These notes report only estimates from a machine-learned model of what the named methods would give, not calculations or measurements. Some random noise has been added.

As for sulfur on the oxygen site next to interstitial nickel in hafnon (hafnium silicate), the binding energy of the complex for neutral pair from neutral constituents (positive means attraction) with ML-estimated HSE comes out at 0.6 eV.
We report the ML-estimated HSE complex binding energy (positive if bound) for neutral defects for a vacancy of S next to Au on Zn's site in zinc-blende ZnS (F-43m) as about 3.9 eV.
The ML-estimated HSE E<sub>b</sub> (neutral defects, energy cost of separating the pair) for Ag at an interstitial site complexed with Se on a lattice site in diamond cubic Si is 0.5 eV.
The table lists the ML-estimated HSE attachment energy (one extra neutral interstitial joining a neutral cluster, positive if bound) for diamond cubic Si containing one Ta atom in an interstitial position attached to the vacancy-centred Bi4V cluster as 0.4 eV.
The ML-estimated HSE number for the overall cluster binding energy (all species neutral, positive when more stable than the fully separated parts) of a vacant site bordered by three S and one P in substitutional positions in Si is 10.4 eV.
The predicted segregation energy (minimum dopant energy over interface sites minus its energy within the semiconductor) for an interface between vanadium digermanide and silicon(111) containing N on the Si sublattice (remark: an idealized interface), using ML-estimated r²SCAN, is -2.49 eV.
For the Li-Zr pair (Li(Ti)–Zr(i)) in anatase titanium dioxide (I41/amd, tetragonal), the binding energy of the complex (energy cost of separating the pair) for neutral defects at the ML-estimated HSE level of theory is about 6.3 eV.
For reference, the ML-estimated r2SCAN+rVV10 work of separation after relaxation for Cu₃Au(111) on iridium oxide (101) with 10.2 atoms of Cr per square nanometre between them (remark: this method has passed no lab check, and failed one on pairs that react) is 3.1 J m-2.
Applied to Pt₃Sn(111)/yttrium disilicate (110) with Cr at an areal density of 2.5 nm^-2 between film and substrate (remark: this method failed a lab check: a work of adhesion's change between two substrates), ML-estimated r2SCAN+rVV10 gives the work of separation after relaxation as about 1.60 J m-2.
[ML-estimated r²SCAN] The interface segregation energy (lowest-energy interface site minus semiconductor bulk site) for a single Ru interstitial at the interface that silicon(110) forms with lutetium (remark: an idealized interface) is -3.1 eV.
Within ML-estimated HSE, the complex binding energy for neutral defects (positive = bound) for a defect pair of Mg on the Zr site and a W interstitial defect in zircon (ZrSiO4) comes to 6.9 eV.
Note on Li on La's site next to interstitial Ru in hexagonal La2O3 (P-3m1): binding energy of the complex (energy released on pairing) for neutral defects with ML-estimated HSE is 4.9 eV.
At the ML-estimated r²SCAN level, the interface segregation energy (lowest-energy interface site minus semiconductor bulk site) for interstitial Al at the interface between NbRh₃ and silicon(100) (remark: an idealized interface) is about -2.8 eV.
The ML-estimated HSE data give the pair binding energy (neutral pair from neutral constituents, energy released on pairing) for a pair made of interstitial F and Nb on the Si site (F$_\text{i}$–Nb$_\text{Si}$) in zinc-blende SiGe (No. 216, ordered alloy structure) as 2.4 eV.
ML-estimated r²SCAN | the Fe interstitial in the interfacial region of Hf₄CuSi₄/silicon(110) (remark: an idealized interface) | best-site segregation energy (interface minus semiconductor interior) | -2.7 eV
Our ML-estimated r²SCAN estimate of the bulk-to-interface segregation energy for Bi occupying one Si site at the interface of scandium arsenide on silicon(100) (remark: an idealized interface) is about -1.4 eV.
We consider Ge at a site normally held by Si in the interfacial region of calcium/silicon(111) (remark: an idealized interface), for which the ML-estimated r²SCAN best-site segregation energy (interface minus semiconductor interior) is about 0.05 eV.
